formula & symmetry & case & theory & vacuum work function [eV] \\
\hline
(001)-oriented BaRhSn surface & Pnma & - & ML-DFT (r2SCAN) & 2.07 \\
CuMo2Fe2Ru4Zn2Sb & I4/mmm & (001) surface & ML-DFT (r2SCAN) & 4.17 \\